Values estimated by a neural network for real and hypothetical materials

We ran an ML model of a learned potential on a-Si₀.₇₆Y₀.₂₁Sc₀.₀₃O₀.₉₇₉N₀.₆ and found that its density is 3.28 g/cc.
When amorphous Ge24Al4Si62Se10 is calculated with an ML model of a learned potential, the density is 3.97 g/cc.